ML-r²SCAN gives Na and Sn on each other's sites in Na5Sn3Tl (P21/c, #14) (charge: 0) a close anti-site pair energy of 0.89 eV.
ML-r²SCAN gives Zn and V on each other's sites in ZnVO3 (R-3) (charge: 0) a close anti-site pair energy of 1.16 eV.
ML-r²SCAN+rVV10 predicts that Ba and Ge on each other's sites in Ba2GeTe4 (P2221, #17) (charge: 0) has a close anti-site pair energy of 3.76 eV.
ML-r²SCAN gives Al and Zr on each other's sites in L21 AlCo2Zr (charge: 0) a close anti-site pair energy of 2.02 eV.
ML-r²SCAN gives Tl and Sr on each other's sites in SrTl2 (Fd-3m, #227) (charge: 0) a close anti-site pair energy of 1.79 eV.
ML-r²SCAN predicts that Rb and In on each other's sites in InRb3Sb2 (Ibam, #72) (charge: 0) has a close anti-site pair energy of 1.69 eV.
ML-r²SCAN predicts that Li and S on each other's sites in Gd2LiRbS4 (Cmcm, #63) (charge: 0) has a close anti-site pair energy of 4.01 eV.
ML-r²SCAN predicts that S and Se on each other's sites in BiSSe (I4/mmm) (charge: 0) has a close anti-site pair energy of 0.10 eV.
ML-r²SCAN gives Si and Y on each other's sites in Si3Y (R-3m, #166) (charge: 0) a close anti-site pair energy of 2.93 eV.
ML-r²SCAN gives Pd and Ga on each other's sites in BaPdGa (Pnma) (charge: 0) a close anti-site pair energy of 0.61 eV.
ML-r²SCAN predicts that Mg and Ge on each other's sites in BaGe2Mg2Zn2 (R-3m, #166) (charge: 0) has a close anti-site pair energy of 1.32 eV.
ML-r²SCAN predicts that Ru and Sc on each other's sites in Ru2Sc3Zn (P-3m1, #164) (charge: 0) has a close anti-site pair energy of 2.70 eV.
ML-r²SCAN predicts that In and Pd on each other's sites in BaInPd2 (P63/mmc, #194) (charge: 0) has a close anti-site pair energy of 1.28 eV.
ML-r²SCAN predicts that Ga and Rh on each other's sites in Ga4Ir2RhY (R-3m, #166) (charge: 0) has a close anti-site pair energy of 1.17 eV.
ML-r²SCAN gives Ge and Co on each other's sites in SrCo2Ge2 (I4/mmm) (charge: 0) a close anti-site pair energy of 2.99 eV.
ML-r²SCAN predicts that In and B on each other's sites in Ag2InBSe4 (P-1) (charge: 0) has a close anti-site pair energy of 0.88 eV.
ML-r²SCAN gives Mn and Sc on each other's sites in thiospinel MnS4Sc2 (charge: 0) a close anti-site pair energy of 1.05 eV.
ML-r²SCAN predicts that V and Cu on each other's sites in CuV (P21/m, #11) (charge: 0) has a close anti-site pair energy of 1.04 eV.
ML-r²SCAN gives Mo and Ga on each other's sites in Mo5Ga3 (I4/mcm) (charge: 0) a close anti-site pair energy of 1.63 eV.
ML-r²SCAN predicts that Sn and Ba on each other's sites in Ba3N4Sn3 (P21, #4) (charge: 0) has a close anti-site pair energy of 2.47 eV.
ML-r²SCAN predicts that Ge and Si on each other's sites in As4GeHg2Si (I-4, #82) (charge: 0) has a close anti-site pair energy of 0.05 eV.
ML-r²SCAN predicts that Sr and Si on each other's sites in Sr2Si (Pnma) (charge: 0) has a close anti-site pair energy of 4.35 eV.
ML-r²SCAN+rVV10 gives Ti and Te on each other's sites in Ti3BTe (P21/m) (charge: 0) a close anti-site pair energy of 3.39 eV.
ML-r²SCAN gives As and Ti on each other's sites in AsTi (Cmcm, #63) (charge: 0) a close anti-site pair energy of 5.99 eV.
ML-r²SCAN+rVV10 gives P and Se on each other's sites in PSe (Fm-3m, #225) (charge: 0) a close anti-site pair energy of 0.24 eV.
ML-r²SCAN+rVV10 predicts that S and Se on each other's sites in P2SSc6Se3 (C2/m, #12) (charge: 0) has a close anti-site pair energy of 0.00 eV.
ML-r²SCAN predicts that Li and H on each other's sites in LiPH13C11BrO11 (R3m, #160) (charge: 0) has a close anti-site pair energy of 0.36 eV.
ML-r²SCAN+U gives Pb and Ca on each other's sites in Ca8Cu7F32Pb (Amm2, #38) (charge: 0) a close anti-site pair energy of 0.12 eV.
ML-r²SCAN predicts that Ge and Zn on each other's sites in CGe3Zn3 (Fd-3m, #227) (charge: 0) has a close anti-site pair energy of 0.89 eV.
ML-r²SCAN+U gives In and Pa on each other's sites in InPaSe4 (Cmmm, #65) (charge: 0) a close anti-site pair energy of 0.87 eV.
ML-r²SCAN+U gives In and Y on each other's sites in orthorhombic InO3Y (charge: 0) a close anti-site pair energy of 1.19 eV.
ML-r²SCAN predicts that H and Sc on each other's sites in kolbeckite (ScPO4·2H2O) (charge: 0) has a close anti-site pair energy of 2.15 eV.